Estimated by a model fitted to DFT

We ran ML-predicted HSE06 on Y occupying one Hf site adjacent to Be at a site normally held by Hf in monoclinic HfO2 (remark: shallow levels aren't counted) and found that its transition level above valence band (0/-1) is 0.98 eV. We ran ML-estimated HSE06 on Ca on Al's site next to Re on Al's site in α-Al2O3 (remark: shallow levels aren't counted) and found that its thermodynamic +2/+1 level above the valence band is 1.67 eV.